Al0.4375Ga0.5625As0.6875P0.3125/ZnMgS (Zn content 87.5%) heterojunction grown on GaP(001); ML-HSE06 with spin–orbit coupling (remark: this method failed a lab check); hole barrier from the first layer into the second 1.54 eV
CaSiAs2S6 (P21), neutral S vacancy, S-rich; ML-DFT (r2SCAN); formation energy 1.24 eV
AuNTi2(10-10) (P63/mmc, hexagonal); ML-DFT (r2SCAN); surface energy 1.68 J/m2
C32H40N2O4 (C2, monoclinic); ML-r2SCAN+rVV10 (remark: without LO-TO splitting); highest zone-center phonon 3278 cm-1